Machine-learning estimates, not calculations

[estimated hybrid DFT (HSE06)] C (space group Fd-3m), interstitial Cu next to interstitial Ni: binding energy for (Cu_i-Ni_i) (q = 0) formed from Cu_i (q = 0) + Ni_i (q = 0) (positive if bound) = 1.57 eV
[surrogate hybrid DFT (HSE06)] monoclinic Ga2O3, (Mn_Ga + Zr_Ga) complex: binding energy for (Mn_Ga-Zr_Ga) (q = +1) formed from Mn_Ga (q = 0) + Zr_Ga (q = +1) (positive if bound) = 0.13 eV